Estimated by a model fitted to DFT

Q: What does ML-estimated r²SCAN+rVV10 give for a film of cubic TiIr3 (110) on cubic LuPd (110)?
A: The work of interfacial separation is 4.36 J/m2.

Q: What does ML-estimated r²SCAN+rVV10 give for a film of hexagonal Pd2Ge (11-21) on cubic Cr3Si (110)?
A: The work of interfacial separation is 3.98 J/m2.

Task: estimate the ML-estimated r²SCAN+rVV10 result for Cmcm FeAl6(001) on Fd-3m Si(111) (remark: this method failed a lab check: work of separation).
Answer: work of interfacial separation 2.56 J/m2

Q: What does ML-estimated r²SCAN+rVV10 give for a film of orthorhombic W2C (010) on rhombohedral ScBO3 (10-11) (remark: this method failed a lab check: work of separation)?
A: The work of interfacial separation is 1.75 J/m2.

Task: estimate the ML-estimated r²SCAN+rVV10 result for a film of cubic Li (100) on cubic ScNi2 (111).
Answer: work of interfacial separation 2.27 J/m2

Task: estimate the ML-estimated r²SCAN+rVV10 result for a film of cubic PdGa (100) on tetragonal In (101).
Answer: work of interfacial separation 1.68 J/m2

Task: estimate the ML-estimated r²SCAN+rVV10 result for a film of cubic SrPd2 (111) on orthorhombic PbBr2 (001) (remark: this method failed a lab check: work of separation).
Answer: work of interfacial separation 1.05 J/m2

Q: What does ML-estimated r²SCAN+rVV10 give for a film of cubic HfRu (110) on cubic ZnTe (110) (remark: this method failed a lab check: work of separation)?
A: The work of interfacial separation is 1.67 J/m2.

Task: estimate the ML-estimated r²SCAN+rVV10 result for a film of hexagonal MoP (10-11) on monoclinic TiO (201).
Answer: work of interfacial separation 2.75 J/m2

Task: estimate the ML-estimated r²SCAN+rVV10 result for a film of orthorhombic RuB2 (110) on cubic Pt (111).
Answer: work of interfacial separation 4.43 J/m2

Q: What does ML-estimated r²SCAN+rVV10 give for a film of cubic ZrIr3 (100) on cubic Rb3AuO (110) (remark: this method failed a lab check: work of separation)?
A: The work of interfacial separation is 0.71 J/m2.

Task: estimate the ML-estimated r²SCAN+rVV10 result for a film of rhombohedral KTbS2 (10-14) on tetragonal BaTiO3 (110).
Answer: work of interfacial separation 0.78 J/m2